Every entry in this file is a machine-learned estimate of what the listed functional would return, not a calculated or measured result. Some random noise has been added.

Note on SiGe (F-43m) with Sn on the Ge sublattice sitting right next to one Y atom in place of a host Ge atom (remark: all defects neutral): pair binding energy with surrogate HSE06 is 0.8 eV.
As for Zn occupying one Sr site as a nearest neighbour of Si at a site normally held by O in tetragonal SrTiO3, the complex binding energy (sum of the two neutral formation energies minus that of the neutral pair) with surrogate HSE06 comes out at 3.3 eV.
In surrogate r2SCAN, the interface segregation energy (lowest-energy interface site minus semiconductor bulk site) associated with CoSi2 (fluorite type) on Si(110) with the Sc_i defect at the interface (remark: an idealized interface) is about -2.40 eV.
This section concerns the defect in Si made by adding an extra Nb atom between lattice sites to a complex of one vacancy and four Be on adjoining lattice sites, whose incremental binding energy (separate cluster and interstitial minus the combined complex, all neutral) in surrogate HSE06 is 2.3 eV.
In this work, the defect-defect binding energy for a substitutional Zr atom adjacent to substitutional Hf in germanium (remark: all defects neutral) at the surrogate HSE06 level is about 2.0 eV.
When substitutional P at the junction of RhGe and SiGe(110) (remark: an idealized interface) is treated with surrogate r2SCAN, the dopant segregation energy (positive if the dopant prefers the semiconductor interior to every interface site) is about -1.13 eV.
The table lists the surrogate HSE06 neutral complex binding energy for a pair of adjacent defects in SiGe comprising P occupying one Si site and Li occupying one Si site as 1.3 eV.
According to surrogate r2SCAN, the relaxed film-substrate work of separation for the Sn(100)/tugarinovite-type MoO2(-101) stack with 0.83 ML of H between the layers (remark: not checked against measurements) equals about 0.03 J/m².
The binding energy (neutral pair relative to its separate neutral parts, positive if bound) that surrogate HSE06 assigns to Ni on the Si sublattice as a nearest neighbour of B on the Si sublattice in Si (Fd-3m) is -0.15 eV.
Modelling Li at an interstitial site at the amorphous La0.6Al0.4O1.5/Ge(001) interface (remark: an idealized interface; a learned potential made the glass) with surrogate r2SCAN, one finds that the bulk-to-interface segregation energy is -2.5 eV.
Result for a substitutional Sb atom at the amorphous Ba0.8La0.2O1.1/Si(001) interface (remark: an idealized interface; a learned potential made the glass), surrogate r2SCAN level, interfacial segregation energy: 0.08 eV.
Modelling the Mo-on-W substitution with a vacant W site as its nearest neighbour in WS2 (P63/mmc) with surrogate HSE06, one finds that the defect-pair binding energy (all species neutral, positive for attraction) is -0.2 eV.
For PtSi(210) (MnP structure) coated with K(110), with 1.83 ML of O at the boundary (remark: not checked against measurements), surrogate r2SCAN gives the relaxed work of separation (impurity left on the energetically preferred surface) as 2.40 J/m2.
In the case of an extra F atom between lattice sites located at the Si(110)/Re (hcp) boundary (remark: an idealized interface), the best-site segregation energy (interface minus semiconductor interior) from surrogate r2SCAN is -1.69 eV.
Note that the surrogate r2SCAN film-substrate work of separation (including relaxation, with the impurity remaining on the surface where it is more stable) for the Os(0001)/Nb2O5(111) (B-type pentoxide structure) boundary decorated with 4.0 atoms of Mn per square nanometre (remark: not checked against measurements) is 1.8 J/m2.
Based on surrogate HSE06, the binding energy (neutral pair relative to its separate neutral parts, positive if bound) for the V_Ca defect in the first coordination shell of Ru on the Ca sublattice in CaF2 (Fm-3m) is estimated at about 6.9 eV.
Based on surrogate HSE06, the pair binding energy for As on the O sublattice with the Sb_Be substitutional defect as its nearest neighbour in BeO (remark: all defects neutral) is estimated at about 6.5 eV.
